Estimated by a model fitted to DFT

Formula & Space group & Case & Theory & Remark & Result \\
\hline
BN & F-43m & vacancy-assisted diffusion of substitutional calcium on boron sites, zinc-blende, -4 charge state & ML-predicted r2SCAN & - & migration barrier 3.56 eV \\
monoclinic ZrO$_{2}$ & - & C$_\text{O}$–Va$_\text{Zr}$ center & ML-HSE06 & - & pairing energy ((C$_\text{O}$–Va$_\text{Zr}$)$^{2-}$ from C$_\text{O}^{2+}$ + Va$_\text{Zr}^{4-}$, > 0 is attractive) 3.85 eV \\
zincblende ZnS & - & C$_\text{Zn}$–Cu$_\text{Zn}$ center & ML-HSE06 & - & pairing energy ((C$_\text{Zn}$–Cu$_\text{Zn}$)$^{+}$ from C$_\text{Zn}^{2+}$ + Cu$_\text{Zn}^{-}$, > 0 is attractive) 1.1 eV \\
hexagonal La2O3 & P-3m1 & Y on La's site next to interstitial Cu & ML-predicted HSE06 & - & pairing energy (neutral defects, > 0 is attractive) 0.23 eV \\
β-Si$_{3}$N$_{4}$ & P6$_{3}$/m & Li$_\text{Si}$–Va$_\text{Si}$ center & estimated HSE06 & - & pairing energy ((Li$_\text{Si}$–Va$_\text{Si}$)$^{6-}$ from Li$_\text{Si}^{3-}$ + Va$_\text{Si}^{3-}$, > 0 is attractive) -2.4 eV \\
rutile GeO$_{2}$ & - & Al$_\text{Ge}$–Li$_\text{i}$ center & ML-predicted HSE06 & - & pairing energy ((Al$_\text{Ge}$–Li$_\text{i}$)$^{0}$ from Al$_\text{Ge}^{-}$ + Li$_\text{i}^{+}$, > 0 is attractive) 0.52 eV \\
4H-SiC & - & Au$_\text{Si}$–Si$_\text{C}$ center & ML-estimated HSE06 & shallow levels aren't counted & charge-state transition level (0/-) under the CBM 1.97 eV \\
zinc-blende ZnSe & F-43m & Sc on Zn's site next to interstitial Cl & estimated HSE06 & - & pairing energy ((Sc$_\text{Zn}$–Cl$_\text{i}$)$^{0}$ from Sc$_\text{Zn}^{+}$ + Cl$_\text{i}^{-}$, > 0 is attractive) 0.69 eV \\
AlN & - & Cl$_\text{N}$–Sc$_\text{Al}$ center & ML-predicted HSE06 & shallow levels aren't counted & charge-state transition level (2+/+) referenced to the VBM 4.49 eV \\
zinc-blende InP & F-43m & As on In's site next to interstitial Co & ML-estimated HSE06 & shallow levels aren't counted & charge-state transition level (2+/+) referenced to the VBM 0.34 eV \\
theta-Al$_{2}$O$_{3}$ & - & Li$_\text{Al}$–Mg$_\text{Al}$ center & ML-HSE06 & - & pairing energy ((Li$_\text{Al}$–Mg$_\text{Al}$)$^{3-}$ from Li$_\text{Al}^{2-}$ + Mg$_\text{Al}^{-}$, > 0 is attractive) -1.07 eV \\
GaN & - & Cd$_\text{Ga}$–Cl$_\text{i}$ center & surrogate HSE06 & - & pairing energy (neutral defects, > 0 is attractive) 2.78 eV \\
Si2N2O & Cmc21 & Li on Si's site next to Zr on Si's site & ML-HSE06 & - & pairing energy ((Li$_\text{Si}$–Zr$_\text{Si}$)$^{0}$ from Li$_\text{Si}^{0}$ + Zr$_\text{Si}^{0}$, > 0 is attractive) 0.85 eV \\
rutile TiO$_{2}$ & P4$_{2}$/mnm & Va$_\text{Ti}$–Fe$_\text{i}$ center & ML-predicted HSE06 & shallow levels aren't counted & charge-state transition level (-/2-) referenced to the VBM 1.68 eV \\
2H-WS$_{2}$ & P6$_{3}$/mmc & Br$_\text{S}$–Cl$_\text{S}$ center & estimated HSE06 & - & pairing energy ((Br$_\text{S}$–Cl$_\text{S}$)$^{+}$ from Br$_\text{S}^{+}$ + Cl$_\text{S}^{0}$, > 0 is attractive) 0.04 eV \\
bixbyite In$_{2}$O$_{3}$ & - & Lu$_\text{In}$–Si$_\text{O}$ center & ML-HSE06 & shallow levels aren't counted & charge-state transition level (0/-) referenced to the VBM 2.52 eV \\